Surrogate-model predictions

SrAu2O4 (112) (I4_1/a) deposited on Ba2ZrO4 (110) (I4/mmm); surrogate r2SCAN+rVV10; interface separation energy: 1.32 J m⁻²
I4/mcm Mo5Ge3(110) on P63/mmc Pm(0001); surrogate r2SCAN+rVV10; interface separation energy: 3.11 J m⁻²
TiSi2 (111) (Fddd) deposited on ZrMo2O8 (20-1) (C2/c); surrogate r2SCAN+rVV10 (remark: this method failed a lab check: work of separation); interface separation energy: 0.9 J m⁻²
Ni3N (0001) (P6_322) deposited on Bi (01-15) (R-3m); surrogate r2SCAN+rVV10; interface separation energy: 1.99 J m⁻²
BaAl2Te4 (100) (P4/nbm) deposited on CdS (10-10) (P6_3mc); surrogate r2SCAN+rVV10; interface separation energy: 0.27 J m⁻²
P (010) (Cmce) deposited on GaN (110) (F-43m); surrogate r2SCAN+rVV10; interface separation energy: 0.93 J m⁻²
Zn (0001)/C49-structured TiSi2 (111) interface; surrogate r2SCAN+rVV10 (remark: this method has passed no lab check, and failed one on pairs that react); work of interfacial separation per unit area: 1.48 J m⁻²
Pm-3n Mo3Ge(110) on I4/mmm Pt2Si(112); surrogate r2SCAN+rVV10; interface separation energy: 4.23 J m⁻²
FeAl3Si2 (001) (Pbcn) deposited on V2GaC (0001) (P6_3/mmc); surrogate r2SCAN+rVV10; interface separation energy: 4.09 J m⁻²
Rh(001) on HfGeO4(112) (scheelite structure); surrogate r2SCAN+rVV10 (remark: this method failed a lab check: a work of adhesion's change between two substrates); work of interfacial separation per unit area: 2.11 J m⁻²
R-3m PdCoO2(0001) on I-42d SiO2(100); surrogate r2SCAN+rVV10 (remark: this method failed a lab check: work of separation); interface separation energy: 2.61 J m⁻²
PbI2 (0001) (P6_3mc) [4H polytype] deposited on Mg3Sb2 (0001) (P-3m1); surrogate r2SCAN+rVV10; interface separation energy: 0.3 J m⁻²
Cmcm V2B3(010) on Pm-3m LaPd3(100); surrogate r2SCAN+rVV10; interface separation energy: 4.93 J m⁻²
MgPd (110) (Pm-3m) deposited on Pd3S (001) (Cmcm); surrogate r2SCAN+rVV10; interface separation energy: 2.39 J m⁻²
W (110) (Pm-3n) deposited on YAlO3 (100) (Pnma); surrogate r2SCAN+rVV10 (remark: this method failed a lab check: work of separation); interface separation energy: 2.58 J m⁻²
P63/mmc Ti(0001) on P-3m1 SrMg2Bi2(0001); surrogate r2SCAN+rVV10 (remark: this method failed a lab check: work of separation); interface separation energy: 1.84 J m⁻²
YGe3 (010) (Cmcm) deposited on Mo (100) (Im-3m); surrogate r2SCAN+rVV10; interface separation energy: 4.19 J m⁻²
CuS2 (100) (Pa-3) deposited on Pb2OClF (010) (Cmme); surrogate r2SCAN+rVV10 (remark: this method failed a lab check: work of separation); interface separation energy: 0.37 J m⁻²
NdSe (100) (Fm-3m) deposited on CaCrO4 (101) (I4_1/amd); surrogate r2SCAN+rVV10 (remark: this method failed a lab check: work of separation); interface separation energy: 1.85 J m⁻²
Ta2GaC (0001) (P6_3/mmc) deposited on YSi2 (11-20) (P6/mmm); surrogate r2SCAN+rVV10; interface separation energy: 3.42 J m⁻²
PbTiO3 (110) (Pm-3m) deposited on AlP (110) (F-43m); surrogate r2SCAN+rVV10; interface separation energy: 2.07 J m⁻²
CdZnTe2 (112) (P-4m2) [zincblende (110)] deposited on PbTe (110) (Fm-3m); surrogate r2SCAN+rVV10; interface separation energy: 0.67 J m⁻²
FeSe2 (101) (Pnnm) deposited on As2Se3 (010) (P2_1/c); surrogate r2SCAN+rVV10; interface separation energy: 0.36 J m⁻²
I41/amd CaCrO4(101) on P-3m1 Li2CeP2(0001); surrogate r2SCAN+rVV10; interface separation energy: 0.96 J m⁻²